Crystal & Space group & System & Functional & Remark & Result \\
\hline
GaAs₁₋ₓPₓ (x = 0.125)/InAs₁₋ₓPₓ (x = 0.4375) interface on a (001) InP substrate & - & - & ML-HSE06+SOC & this method failed a lab check & conduction-band edge of InAs₀.₅₆₂₅P₀.₄₃₇₅ above that of GaAs₀.₈₇₅P₀.₁₂₅ -0.2 eV \\
γ-Bi₂MoO₆ (100)/tetragonal ZrO₂ (101) stack & - & - & ML-r2SCAN+rVV10 with HSE06 band edges & - & valence-band edge of Bi₂MoO₆ above that of ZrO₂ 0.5 eV \\
I-42d CuBS2(101) on F-43m SiGe(110) & - & - & ML-r2SCAN+rVV10 & this method failed a lab check & work per unit area to separate the interface into two free surfaces 1.4 J m⁻² \\
a-Se-Ge-Sb-Si (15 at.% Ge, 12 at.% Sb and 9 at.% Si, balance Se) & - & - & ML-r2SCAN+D3 & a learned potential made the glass & formation energy per atom (ΔE_f) -0.2 eV/atom \\
Ba6Sr9Li20Ge10As30 & C2/m & - & ML-r2SCAN, quasi-harmonic to first order & - & average linear CTE at room temperature (r2SCAN) 17 ×10⁻⁶ K⁻¹ \\
hexagonal Mg₃AgB₄ & P-6m2 & (11-21) slab & an ML model of the study of adsorption in HSE06+D4 (starting from r2SCAN's structures) & - & HSE06+D4 adsorption energy of hydrogen -0.8 eV \\
Cu (001)/MgGa₂O₄ (001) & - & - & ML-r2SCAN+rVV10 with HSE06 band edges & - & Schottky barrier height for electrons 1.4 eV \\
orthorhombic Nb₃O₇F & Cmmm & - & ML-r2SCAN meta-GGA & - & formation energy -2.9 eV/atom \\
a-SiO₂/(Rb,Pr)O_x/a-HfO₂ (Rb:Pr = 75:25 in the interlayer) & - & - & ML-r2SCAN meta-GGA & a learned potential made the glass; this method failed a lab check; the HfO2 is largely crystalline & V_th shift -1.78 V \\
Na2Ga2As3 & P21/c & neutral Na vacancy, Na-rich & ML-r2SCAN meta-GGA & - & formation enthalpy 1.8 eV \\
tetragonal Zr₂OsPdSb₂ & I-42m & - & ML-r2SCAN meta-GGA & - & isotope-pure κ_ph at room temperature, averaged over directions (BTE, r2SCAN) 12 W/(m K) \\
monoclinic Li₂PbO₃ & C2/m & single Pb ↔ Li site swap, charge: 0 & ML-r2SCAN+U & - & energy cost of swapping two nearby atoms 1.5 eV \\
trigonal Y₃Ti₂Se & P-3m1 & - & ML-r2SCAN+rVV10 & - & B_0 63 GPa \\
amorphous tin strontium indium oxide (Sn₀.₅₂Sr₀.₃₅In₀.₁₃O₁.₅₈₅) & - & - & ML-r2SCAN+rVV10 & a learned potential made the glass & mass per unit volume 5.8 g cm⁻³ \\
amorphous Al58B23N13Ta6 oxide & - & - & ML-r2SCAN with HSE06's shift & a learned potential made the glass; this method failed a lab check & estimated Tauc gap energy E_T 5.0 eV \\
diamond (001) with an IrSi overlayer & - & - & ML-r2SCAN with HSE06 band edges & this method failed a lab check & Schottky barrier height for electrons 4.8 eV \\